Ca3Ni2O5 (Immm) by ML-r2SCAN, with HSE06's ε∞ -> low-frequency dielectric constant 12.8
MgTiBi2B2O9 (P3m1) by ML-r2SCANh -> low-frequency dielectric constant 32.6